Machine-learning estimates, not calculations

orthorhombic SrH2 (001) grown on orthorhombic YCuS2 (100) by estimated r2SCAN+rVV10 -> work of separation 1.05 J/m2
tetragonal Ta5Ge3 (101) grown on CsCl-type HoHg (110) by estimated r2SCAN+rVV10 -> work of separation 2.93 J/m2
I4/mmm TiH2(101) on Fm-3m Cu(100) by estimated r2SCAN+rVV10 -> work of separation 2.49 J/m2
cubic Ir (100) grown on loellingite FeAs2 (101) by estimated r2SCAN+rVV10 (remark: this method failed a lab check: work of separation) -> work of separation 3.73 J/m2
Li (110) on CaWO4 (001) (scheelite type) by estimated r2SCAN+rVV10 (remark: this method failed a lab check: a work of adhesion's change between two substrates) -> work of separation 1.01 J/m2
Fd-3m MgCu2(100) on Fm-3m MgO(100) by estimated r2SCAN+rVV10 (remark: this method failed a lab check: work of separation) -> work of separation 0.8 J/m2
face-centered cubic Ni (100) grown on tetragonal Sr4As2O (101) by estimated r2SCAN+rVV10 (remark: this method failed a lab check: work of separation) -> work of separation 1.79 J/m2
hexagonal MoN (11-20) grown on orthorhombic Sr2Ge (010) by estimated r2SCAN+rVV10 (remark: this method failed a lab check: work of separation) -> work of separation 2.25 J/m2
tetragonal Sn (110) grown on cubic FeCo (110) by estimated r2SCAN+rVV10 -> work of separation 2.71 J/m2
orthorhombic Pd3S (001) grown on hexagonal Ru2B3 (10-12) by estimated r2SCAN+rVV10 -> work of separation 3.28 J/m2
Fm-3m Cu(110) on Pmc21 ScAlN2(110) [wurtzite (10-10)] by estimated r2SCAN+rVV10 (remark: this method failed a lab check: work of separation) -> work of separation 1.94 J/m2
hexagonal TaSi2 (0001) grown on hexagonal Zr5Al3C (0001) by estimated r2SCAN+rVV10 -> work of separation 3.77 J/m2
Pm-3n Mo3Ga(110) on I4/mcm Mo5Si3(110) by estimated r2SCAN+rVV10 -> work of separation 5.14 J/m2
orthorhombic YGe (111) grown on hexagonal AlN (11-20) by estimated r2SCAN+rVV10 (remark: this method failed a lab check: work of separation) -> work of separation 1.49 J/m2
WC-type ZrTe (10-11) grown on monoclinic LuTaO4 (010) by estimated r2SCAN+rVV10 (remark: this method failed a lab check: work of separation) -> work of separation 1.4 J/m2
palmierite-type Ba3V2O8 (01-12) grown on cubic Cu3NbSe4 (110) by estimated r2SCAN+rVV10 -> work of separation 0.9 J/m2
orthorhombic Pd3Te2 (021) grown on trigonal CaI2 (0001) by estimated r2SCAN+rVV10 (remark: this method failed a lab check: work of separation) -> work of separation 0.33 J/m2
Im-3m V(110) on R-3m LaCuO2(01-12) by estimated r2SCAN+rVV10 (remark: this method failed a lab check: work of separation) -> work of separation 2.78 J/m2
Imm2 Cu2SnTe3(121) on R-3 ZnSnF6(01-12) by estimated r2SCAN+rVV10 (remark: this method failed a lab check: work of separation) -> work of separation 0.52 J/m2
tetragonal CuAl2 (110) grown on wurtzite CuI (10-10) by estimated r2SCAN+rVV10 (remark: this method failed a lab check: work of separation) -> work of separation 0.91 J/m2
La (111) on TaSi2 (10−11) (C40 type) by estimated r2SCAN+rVV10 (remark: this method has passed no lab check, and failed one on pairs that react) -> work of separation 2.84 J/m2
cubic CoSi2 (110) grown on cubic PdCu3 (111) by estimated r2SCAN+rVV10 -> work of separation 3.43 J/m2
Pmn21 Cu2HgSiSe4(010) on Fm-3m CaF2(111) by estimated r2SCAN+rVV10 -> work of separation 0.28 J/m2
tetragonal MgSiAs2 (101) grown on tetragonal SrMoO4 (001) by estimated r2SCAN+rVV10 -> work of separation 0.64 J/m2
orthorhombic NiGe (001) grown on cubic YZn (100) by estimated r2SCAN+rVV10 -> work of separation 3.04 J/m2
Pm-3n V3Sb(111) on P21/c Ag2SiS3(10-1) by estimated r2SCAN+rVV10 (remark: this method failed a lab check: work of separation) -> work of separation 2.15 J/m2
antiperovskite Ti3InN (100) grown on tetragonal W2B (101) by estimated r2SCAN+rVV10 -> work of separation 4.29 J/m2
hexagonal Cd (0001) grown on fcc Au (110) by estimated r2SCAN+rVV10 -> work of separation 1.95 J/m2
fcc Ac (111) grown on cubic Mo3Si (111) by estimated r2SCAN+rVV10 -> work of separation 3.08 J/m2
F-43m HfPdSn(110) on P-4m2 Ga2AsP(100) [zincblende (110)] by estimated r2SCAN+rVV10 -> work of separation 1.85 J/m2
orthorhombic Mo2C (101) grown on hexagonal Ti (10-10) by estimated r2SCAN+rVV10 -> work of separation 5.34 J/m2
rhombohedral SrCN2 (01-12) grown on hexagonal ZnO (11-20) by estimated r2SCAN+rVV10 -> work of separation 0.94 J/m2